ML estimates for real and hypothetical materials.

With ML-r2SCAN with HSE06 band edges, we obtain for interstitial Li in LiCu2PS4 (Pmn21, No. 31) (in the growth regime where the defect forms most readily) (remark: further charges may be stable) a formation energy with Fermi level in mid gap of 1.5 eV. With ML-r2SCAN with HSE06 band edges, we obtain for As incorporated on the Se sublattice in AgAlSe2 (silver aluminum diselenide) (I-42d, No. 122) (in the growth regime where the defect forms most readily) (remark: further charges may be stable) a formation energy with Fermi level in mid gap of 1.0 eV. Calculations on Sr incorporated on the Ag sublattice in fischesserite Ag3AuSe2 (in the growth regime where the defect forms most readily) with ML-r2SCAN with HSE06 band edges (remark: further charges may be stable) yield a formation energy with Fermi level in mid gap of 0.9 eV. Calculations on Se on Cu's site in LiCu2PSe4 (Pmn21) (in the growth that favours it most) with ML-r2SCAN with HSE06 band edges (remark: further charges may be stable) yield a formation energy with Fermi level in mid gap of 1.6 eV. With ML-r2SCAN+rVV10 with HSE06 band edges, we obtain for Na at an interstitial site in SrSn3S4 (Pm, No. 6) (in the growth regime where the defect forms most readily) (remark: further charges may be stable) a formation energy with Fermi level in mid gap of 1.4 eV. Calculations on Se incorporated on the N sublattice in C10H17NO6 (P21, No. 4) (in the growth regime where the defect forms most readily) with ML-r2SCAN with HSE06 band edges (remark: further charges may be stable) yield a formation energy with Fermi level in mid gap of 2.3 eV. With ML-r2SCAN with HSE06 band edges, we obtain for O on F's site in Mg4Si2O7F2 (P21/c) (in the growth that favours it most) (remark: further charges may be stable) a formation energy with Fermi level in mid gap of 0.3 eV. Calculations on H at an interstitial site in Mg5CdO6 (C2/m, No. 12) (in the growth regime where the defect forms most readily) with ML-r2SCAN with HSE06 band edges (remark: further charges may be stable) yield a formation energy with Fermi level in mid gap of 1.7 eV. Calculations on In incorporated on the Cd sublattice in Mg2Cd3TeS4 (I-4m2, No. 119) with an ML model of the study of a defect (r2SCAN+rVV10, against HSE06's band edges, with one trapped carrier's self-interaction removed) (remark: further charges may be stable) yield a defect's formation energy in mid-gap, under the growth that favours it of 0.1 eV. With ML-r2SCAN with HSE06 band edges, we obtain for Ga incorporated on the C sublattice in LiCa2C3H (P4/mbm, No. 127) (in the growth regime where the defect forms most readily) (remark: further charges may be stable) a formation energy with Fermi level in mid gap of 2.8 eV. Calculations on interstitial H in Bi2O2Te (I4/mmm) with an ML model of the study of a defect (r2SCAN, against HSE06's band edges) (remark: further charges may be stable) yield a defect's formation energy in mid-gap, under the growth that favours it of 1.2 eV. With ML-r2SCAN with HSE06 band edges, we obtain for As incorporated on the O sublattice in YScO3 (yttrium orthoscandate) (P63cm, No. 185) (in the growth regime where the defect forms most readily) (remark: further charges may be stable) a formation energy with Fermi level in mid gap of 3.1 eV. Calculations on N incorporated on the As sublattice in GaAlAs2 (R3m, No. 160) (in the growth regime where the defect forms most readily) with ML-r2SCAN with HSE06 band edges (remark: further charges may be stable) yield a formation energy with Fermi level in mid gap of 1.8 eV. With ML-r2SCAN with HSE06 band edges, we obtain for interstitial O in SrY2Ge3O10 (P-1, No. 2) (in the growth regime where the defect forms most readily) (remark: further charges may be stable) a formation energy with Fermi level in mid gap of 2.3 eV. With ML-r2SCAN with HSE06 band edges, we obtain for a vacant Na site in NaP (sodium monophosphide) (C2/c, No. 15) (in the growth regime where the defect forms most readily) (remark: further charges may be stable) a formation energy with Fermi level in mid gap of 0.5 eV. Calculations on Al at an interstitial site in SrTiO3 (strontium titanium oxide) (Pm-3m, No. 221) with an ML model of the study of a defect (r2SCAN, against HSE06's band edges) (remark: further charges may be stable) yield a defect's formation energy in mid-gap, under the growth that favours it of -0.7 eV.